compound & symmetry & system & method & remark & formation energy with Fermi level in mid gap [eV] \\
\hline
BaY2O4 & Pnma & Zr on Y's site, in the growth that favours it most & ML-r²SCAN with HSE06 band edges & further charges may be stable & -1.36 \\